Sn2TeSe5 (space group P312) | ML-r2SCAN+rVV10 | cohesive energy 3.1 eV/atom
Cu2Au2SiSe4 (space group I222) | ML-r2SCAN+rVV10 | cohesive energy 3.7 eV/atom
monoclinic strontium cerium silver sulfide Sr2CeAg2S5 (space group No. 12) | ML-r2SCAN+rVV10 | cohesive energy 4.6 eV/atom
orthorhombic Eu-Au-In compound EuAuIn2 (space group No. 63) | ML-DFT-r2SCAN | cohesive energy 3.3 eV/atom
hexagonal Nb-Co-Ru-Ga compound Nb3Co2RuGa3 (space group No. 189) | ML-DFT-r2SCAN | cohesive energy 5.2 eV/atom
In12Pd5Pt5 (space group P-42m) | ML-DFT-r2SCAN | cohesive energy 4.1 eV/atom
cubic silver platinum oxide AgPtO3 (space group No. 227) | ML-DFT-r2SCAN | cohesive energy 3.8 eV/atom
ZrPtScSi2 (space group I-4m2) | ML-DFT-r2SCAN | cohesive energy 6.0 eV/atom
orthorhombic scandium iridium telluride Sc4IrTe (space group No. 62) | ML-DFT-r2SCAN | cohesive energy 5.1 eV/atom
tetragonal Ti-Ta-Ni compound Ti2TaNi2 (space group No. 127) | ML-DFT-r2SCAN | cohesive energy 5.6 eV/atom
SrAu2SiSe4 (space group I222) | ML-DFT-r2SCAN | cohesive energy 3.8 eV/atom
tetragonal yttrium rhodium zinc boride Y2Rh4Zn2B (space group No. 139) | ML-DFT-r2SCAN | cohesive energy 5.1 eV/atom
orthorhombic K3Ca2YbBiSb2 (space group No. 38) | ML-r2SCAN+rVV10 | cohesive energy 2.8 eV/atom
monoclinic LaZnB5O10 (space group No. 14) | ML-DFT-r2SCAN | cohesive energy 6.6 eV/atom
NaGdOF2 (space group Pnma) | ML-DFT-r2SCAN | cohesive energy 5.5 eV/atom
cubic calcium lanthanum oxide CaLaO2 (space group No. 227) | ML-DFT-r2SCAN | cohesive energy 6.0 eV/atom